At the ML-DFT-r2SCAN level, CaBaSiGeO5 [P2_1/m, monoclinic] shows a static dielectric constant of 10.9.
At the ML-r²SCAN+rVV10 with HSE06 band edges level, V on Bi's site in BiInS3 [P21/m] (in the growth that favours it most) (remark: further charges may be stable) shows a formation energy with Fermi level in mid gap of 0.78 eV.
At the ML-r²SCAN+rVV10 level, Al3Zn2CdP3S3 [Pc] shows a hole mass of 0.80 m_e.
At the ML-r²SCAN+rVV10 level, amorphous Zr0.44Ti0.3La0.26Ox (remark: a learned potential made the glass) shows a formation energy of -3.63 eV/atom.
According to ML-r²SCAN and r²SCAN+rVV10, AgBaNaSiTe4 [I-4, tetragonal] has a static dielectric constant of 12.3.
According to ML-r²SCAN and r²SCAN+rVV10, GaAuSe2 [P4_2/m, tetragonal] has an electronic permittivity of 5.56.
At the ML-DFT-r2SCAN level, Sr2SiO4 [P6_3/mcm, hexagonal] (remark: without LO-TO splitting) shows a highest zone-center phonon frequency of 973 cm-1.
At the ML-r²SCAN+rVV10 with HSE06 band edges level, Li_Hg in HgS [P3_221, trigonal] (remark: further charges may be stable) shows a transition level above valence band (0/-1) of 0.56 eV.
According to ML-DFT-r2SCAN, Sc3Ga3La10 [P-62m, hexagonal] has a plasma frequency of 1.82 eV.
According to ML-r²SCAN+rVV10, trigonal Mg3Nb6O11(0001) on an orthorhombic CaNb2O4(100) substrate (remark: this method failed a lab check) has a work of separation of 1.96 J/m².
At the ML-DFT-HSE06 level, F_O in VMgCuO4 [Cmcm, orthorhombic] (remark: further charges may be stable) shows a transition level above valence band (+1/0) of 0.95 eV.
According to ML-DFT-r2SCAN, Hf4Mg5Zr3As6Ru11 [Pmm2, orthorhombic] has a formation energy of -0.69 eV/atom.
At the ML-r²SCAN+rVV10 level, amorphous aluminum tellurium strontium oxynitride (Al0.48Te0.33Sr0.19O1.01N0.373) (remark: a learned potential made the glass) shows a density of 4.37 g/cm³.
At the ML-r²SCAN+rVV10 level, orthorhombic LaYO3(001) on a cubic Ge(110) substrate, fit 2 (remark: this method failed a lab check) shows a work of separation of 1.57 J/m².
According to ML-DFT-r2SCAN, the Tl2Sr3Ge3(001) surface [Pnma, orthorhombic] has a surface energy of 0.57 J/m2.
At the ML-DFT-r2SCAN level, FrTaO5H4 [P-1, triclinic] shows a hole mass of 12.3 m_e.